Crystal; Functional; Remark; Electron injection barrier [eV]
monolayer MoSe2 on PdBi2; ML-r2SCAN+rVV10 with HSE06 band edges; this method failed a lab check; 0.39
monolayer GeS on ZrC(100); ML-r2SCAN+rVV10 with HSE06 band edges; this method failed a lab check; 1.21
ZrC (100)/ML PtS₂ contact; ML-r2SCAN+rVV10 with HSE06 band edges; this method failed a lab check; 0.60
Pb (111)/ML InSe contact; ML-r2SCAN+rVV10 with HSE06 band edges; this method failed a lab check; 0.09